Surrogate-model predictions

We ran ML-predicted r2SCAN+rVV10 on the Ru(10-10)/CdTe(110) interface (remark: this method failed a lab check: work of separation) and found that its work of separation W_sep is 1.94 J/m2. When the YAg(110)/As2Se3(010) interface is calculated with ML-predicted r2SCAN+rVV10 (remark: this method failed a lab check: work of separation), the work of separation W_sep is 2.3 J/m2. We ran ML-predicted r2SCAN+rVV10 on the CuS2(100)/RuS2(100) interface (remark: this method failed a lab check: work of separation) and found that its work of separation W_sep is 1.27 J/m2. When Fm-3m Rh(100) on Fm-3m NiO(100) is calculated with ML-predicted r2SCAN+rVV10 (remark: this method failed a lab check: work of separation), the work of separation W_sep is 1.7 J/m2. When the VB2(10-12)/AcH2(110) interface is calculated with ML-predicted r2SCAN+rVV10, the work of separation W_sep is 1.86 J/m2. We ran ML-predicted r2SCAN+rVV10 on the PaIr3(110)/CuInSe2(103) interface (remark: this method failed a lab check: work of separation) and found that its work of separation W_sep is 2.69 J/m2. We ran ML-predicted r2SCAN+rVV10 on the ZnSb(001)/monoclinic ZrO2(111) interface and found that its work of separation W_sep is 0.54 J/m2. We ran ML-predicted r2SCAN+rVV10 on the NdMg2(110)/TlBiS2(10-14) interface (remark: this method failed a lab check: work of separation) and found that its work of separation W_sep is 1.99 J/m2. When the Ti2GaN(0001)/PdGa(111) interface is calculated with ML-predicted r2SCAN+rVV10, the work of separation W_sep is 3.95 J/m2. When the Ti5Se4(100)/NbGa3(001) interface is calculated with ML-predicted r2SCAN+rVV10, the work of separation W_sep is 1.17 J/m2. We ran ML-predicted r2SCAN+rVV10 on the YGe3(001)/IrGe(001) interface and found that its work of separation W_sep is 2.19 J/m2. We ran ML-predicted r2SCAN+rVV10 on the BaPd(010)/Ca3AsN(100) interface (remark: this method failed a lab check: work of separation) and found that its work of separation W_sep is 0.66 J/m2. When the CuAu3(110)/AgCuS(010) interface is calculated with ML-predicted r2SCAN+rVV10 (remark: this method failed a lab check: work of separation), the work of separation W_sep is 1.75 J/m2. When Pnma CaH2(001) on F-43m BN(110) is calculated with ML-predicted r2SCAN+rVV10, the work of separation W_sep is 1.26 J/m2. We ran ML-predicted r2SCAN+rVV10 on Pm-3m VRh3(100) on Pnma NaMgF3(010) (remark: this method failed a lab check: work of separation) and found that its work of separation W_sep is 0.95 J/m2. When the YP(100)/FeAs2(101) interface is calculated with ML-predicted r2SCAN+rVV10 (remark: this method failed a lab check: work of separation), the work of separation W_sep is 1.24 J/m2. When the NbSb2(001)/Ti3AlC(111) interface is calculated with ML-predicted r2SCAN+rVV10, the work of separation W_sep is 3.65 J/m2. When the FeNi3(111)/cubic GeTe(100) interface is calculated with ML-predicted r2SCAN+rVV10 (remark: this method failed a lab check: work of separation), the work of separation W_sep is 2.38 J/m2. When the NiSb2(010)/Rh(110) interface is calculated with ML-predicted r2SCAN+rVV10, the work of separation W_sep is 3.25 J/m2. When the tetragonal MoO2(100)/V3Sb(110) interface is calculated with ML-predicted r2SCAN+rVV10, the work of separation W_sep is 4.12 J/m2. When the Sb(0001)/HgIn(10-14) interface is calculated with ML-predicted r2SCAN+rVV10, the work of separation W_sep is 0.63 J/m2. We ran ML-predicted r2SCAN+rVV10 on the Ru(10-11)/ScCl3(0001) interface (remark: this method failed a lab check: work of separation) and found that its work of separation W_sep is 0.4 J/m2. When Pt(001)/Nb2C(01−11) is calculated with ML-predicted r2SCAN+rVV10 (remark: this method has passed no lab check, and failed one on pairs that react), the work of separation W_sep is 4.9 J/m2. We ran ML-predicted r2SCAN+rVV10 on the NaI(100)/BaSiO3(001) interface and found that its work of separation W_sep is 0.49 J/m2. When CoAl(110)/BaO(001) is calculated with ML-predicted r2SCAN+rVV10 (remark: this method failed a lab check: a work of adhesion's change between two substrates), the work of separation W_sep is 0.7 J/m2. We ran ML-predicted r2SCAN+rVV10 on Pnma SnSe(100) on R-3m KHoS2(0001) and found that its work of separation W_sep is 0.26 J/m2. When Fm-3m Ac(100) on Pm-3m BaSnO3(100) is calculated with ML-predicted r2SCAN+rVV10 (remark: this method failed a lab check: work of separation), the work of separation W_sep is 3.27 J/m2. When the YPt3(100)/Pt2Si(100) interface is calculated with ML-predicted r2SCAN+rVV10, the work of separation W_sep is 3.51 J/m2. When the CaCN2(01-12)/Cu2ZnSnS4(100) interface is calculated with ML-predicted r2SCAN+rVV10, the work of separation W_sep is 0.27 J/m2. We ran ML-predicted r2SCAN+rVV10 on the ZnO(10-10)/CaCd2P2(0001) interface and found that its work of separation W_sep is 0.96 J/m2. We ran ML-predicted r2SCAN+rVV10 on the LaPd3(110)/PbF2(111) interface (remark: this method failed a lab check: work of separation) and found that its work of separation W_sep is 1.45 J/m2. When the TiC(100)/TiGa3(001) interface is calculated with ML-predicted r2SCAN+rVV10, the work of separation W_sep is 2.36 J/m2.